Read every value below as a machine-learned estimate of what the stated method would give, not as a calculation or measurement. Some random noise has been added.

The ML-estimated r2SCAN value of the work of separation (relaxed separated slabs minus the joined interface, per unit area, with the impurity on its preferred side) for the W(110)/Fe2P-structured Pd2Si(0001) boundary decorated with 0.73 ML of C (remark: not checked against measurements) is about 2.0 J m⁻².
ML-estimated HSE06 predicts the binding energy (positive = bound) for neutral pair from neutral constituents for zirconium at an interstitial site neighboring platinum at an interstitial site in Si to be about 1.3 eV.
Checked the ML-estimated HSE06 pair binding energy for neutral defects (energy released on pairing) for a complex of a vanadium interstitial defect and a molybdenum interstitial defect in wurtzite AlN (P63mc) and got 2.6 eV.
Within ML-estimated r2SCAN+rVV10, the relaxed separation work (lower of the values for leaving the impurity on the film or on the substrate) for In(101) deposited over 1.4e15 atoms/cm² of H on paratellurite-structured TeO2(101) (remark: this method failed a lab check: a work of adhesion's change between two substrates) comes to about 0.5 J m⁻².
The predicted pairing energy for neutral pair from neutral constituents (isolated defects minus complex) for a niobium interstitial adjacent to a tungsten interstitial (Nb_i–W_i) in B3 aluminum arsenide, using ML-estimated HSE06, is 1.6 eV.
Result for Re_{Si}-Mn_{i} in zinc-blende SiGe (alloy in an ordered configuration), ML-estimated HSE06 level, E_bind for neutral pair from neutral constituents (> 0 is attractive): 1.7 eV.
In this work, the interfacial dopant segregation energy for the TaMoN (relaxed from COD 1525430)/Ge(001) interface with a single Na interstitial (remark: an idealized interface) at the ML-estimated r2SCAN level is -2.4 eV.
As for a single Sb atom replacing Si in the interfacial region of a-Hf0.6Mg0.4O1.6/Si(001) (remark: an idealized interface; a learned potential made the glass), the interfacial dopant segregation energy with ML-estimated r2SCAN comes out at -0.62 eV.
For the attachment energy (one extra neutral interstitial joining a neutral cluster, positive if bound) for a vacant site bordered by four Ga in substitutional positions in diamond-cubic Ge (Fd-3m) after capturing the B_i defect, the ML-estimated HSE06 value is about 4.4 eV.
Within the ML-estimated HSE06 approximation, the binding energy of the complex for neutral defects (positive = bound) for a copper–zirconium defect pair (Cu<sub>Si</sub>–Zr<sub>Ge</sub>) in zinc-blende Si<sub>0.5</sub>Ge<sub>0.5</sub> (an ordered alloy) takes the value 1.53 eV.
What does ML-estimated r2SCAN give for the interfacial segregation energy (energy at the preferred interface site, taking the semiconductor interior as zero) of the Mo interstitial in the interfacial region of Re (hcp)/Si(111) (remark: an idealized interface)? -2.2 eV.
In the ML-estimated HSE06 description of P on In's site next to Si on In's site in CuAu-I ordered InGaAs2 (P-4m2, an ordered alloy), the binding energy (positive if they attract) (between neutral defects) is -0.1 eV.
The short answer is that the ML-estimated HSE06 binding energy (positive if they attract) (between neutral defects) for interstitial Li next to interstitial Mn in zinc-blende ZnS (F-43m) is 0.9 eV.
According to ML-estimated HSE06, the binding energy (positive if they attract) (between neutral defects) for the $\mathrm{Pd_{i}}$–$\mathrm{La_{Ge}}$ pair in diamond-cubic germanium (Fd$\bar{3}$m, No. 227) equals about 2.21 eV.
